Estimates, from a fitted model

Each compound, then its ML-estimated enthalpy of formation [eV per atom]
Co$_2$GeZr$_4$ | -0.58
Pd$_{10}$Zr$_7$ | -0.78
KNaO | -1.4
RbLuCl$_4$ | -2.5
MoMn3 | -0.04
Ta2SC | -0.9
Ho$_2$C$_3$I$_{18}$ | -0.28
K$_2$PtF$_4$ | -2.3
Mn$_2$Rh | -0.27
KPrScF$_7$ | -4.1
Ca(VF$_6$)$_2$ | -3.0
orthorhombic Ag$_5$GeF$_9$ [#36] | -1.6
Cr$_3$Mn | 0.00
FeO4 | -0.49
YAl$_3$Cl$_{12}$ | -2.0
gallium monoxide | -2.0